(011) lithium lanthanum double tungstate surface (P2/c, No. 13), from the bulk band edges; ML-hybrid DFT (HSE06); ionization potential: 8.45 eV
Al₂Sr₃As₄ (C2/c, No. 15); ML-r²SCAN+rVV10 (remark: without LO-TO splitting); highest-frequency Γ mode without LO–TO splitting: 354 cm⁻¹